Learned estimates of DFT results (not simulated directly):

ML-r²SCAN shifted to the HSE06 gap run on MgZn2P2 in #164 finished: direct optical absorption coefficient α at λ = 589 nm = 0.2 per μm
ML-r²SCAN shifted to the HSE06 gap run on KGeB3 in #166 finished: direct optical absorption coefficient α at λ = 589 nm = 0.0 per μm
ML-r²SCAN shifted to the HSE06 gap run on GeO(VO4) in #15 finished: direct optical absorption coefficient α at λ = 589 nm = 0.0 per μm
ML-r²SCAN shifted to the HSE06 gap run on zinc-blende yttrium nitride finished: direct optical absorption coefficient α at λ = 589 nm = 0.0 per μm
ML-r²SCAN+rVV10 shifted to the HSE06 gap run on CsKMoSe4 in #11 finished: direct optical absorption coefficient α at λ = 589 nm = 4.3 per μm
ML-r²SCAN shifted to the HSE06 gap run on ErWO4Cl in #2 finished: direct optical absorption coefficient α at λ = 589 nm = 0.0 per μm
ML-r²SCAN shifted to the HSE06 gap run on BaCe2PN5 in I4/mcm finished: direct optical absorption coefficient α at λ = 589 nm = 15.8 per μm
ML-r²SCAN shifted to the HSE06 gap run on Cs4K6Pu5As10O40 in #2 finished: direct optical absorption coefficient α at λ = 589 nm = 0.0 per μm